A fitted model's guesses for real and hypothetical materials (not first-principles results).

Compound & Symmetry & Functional & Estimated bandgap energy [eV] \\
\hline
Sn3Sb4 & P-43m & ML-r²SCAN+rVV10 & 0.11 \\